Estimated by a model fitted to DFT

[surrogate HSE06] wurtzite GaN, Sr_Ga-Ti_Ga pair: neutral binding energy = 2.97 eV
[ML-predicted HSE06] β-Si3N4, Mg-on-Si substitution with the C-on-Si substitution as its nearest neighbour: binding energy of the pair in charge state 0 = 1.6 eV
[estimated HSE06] α-Al2O3, 1NN complex of La at a site normally held by Al with Cu substituting for Al: binding energy at E_F = mid-gap = 0.38 eV
[ML-predicted HSE06] bromellite (BeO), In on Be's site next to Re on Be's site: E_B (neutral) = 1.91 eV
[ML-estimated r2SCAN] tetragonal ZrO2, Ar interstitial [0]: migration barrier = 1.28 eV
[estimated HSE06] 3C-SiC, Ag-on-Si substitution adjacent to the Ga-on-C substitution: binding energy (positive if they attract) (Ag_Si(-1) + Ga_C(0) → Ag_Si–Ga_C(-1)) = 1.84 eV
[ML-estimated r2SCAN] GaAs (F-43m), +3 state of Cl_As + V_As complex, zinc-blende: migration enthalpy = 2.43 eV
[ML-estimated HSE06] baddeleyite-type HfO2, N on the O sublattice in the first coordination shell of Na occupying one Hf site (remark: shallow levels aren't counted): thermodynamic charge transition level (+1/0) from the valence band = 1.94 eV
[surrogate HSE06] w-AlN, nearest-neighbor pair of a missing Al atom and substitutional Sn on the Al sublattice: energy lowering upon pairing, Sn_Al(+1) + v_Al(0) → Sn_Al–v_Al(+1) = 0.37 eV
[surrogate HSE06] α-quartz SiO2 (P3221), Ag on Si's site next to Y on Si's site: fixed-charge binding energy for Ag_Si(-3) + Y_Si(-1) → Ag_Si–Y_Si(-4) = -1.6 eV
[surrogate HSE06] bulk hexagonal BN, Sn replacing a B atom next to an extra, interstitial Cr atom: pair binding energy at total charge 0 = 2.33 eV
[estimated HSE06] CuAu-type In₀.₅Ga₀.₅As, pair made of Zr at the In position and vanadium at an interstitial site, ordered alloy structure: E_bind for Zr_{In}⁺ + vanadiumᵢ²⁺ → (Zr_{In}-vanadiumᵢ)³⁺ (positive if bound) = -0.43 eV
[ML-estimated HSE06] β-Ga2O3, nearest-neighbor pair of a Na_Ga substitution and a Mg atom occupying a Ga site: binding energy evaluated at the conduction band's bottom = -0.87 eV
[estimated HSE06] diamond-cubic Ge (Fd-3m), carbon substituting for germanium next to a tellurium atom occupying a germanium site: binding energy at E_F = the conduction band's bottom = 0.42 eV
[estimated r2SCAN] Ru (P63/mmc), fluorine hopping via vacancies, hcp, on Ru's site, paired with a vacancy of Ru: migration barrier = 1.42 eV
[ML-estimated HSE06] wurtzite ZnO, complex of cadmium replacing a zinc atom and lithium replacing a zinc atom: pair binding energy at total charge -1 = 0.04 eV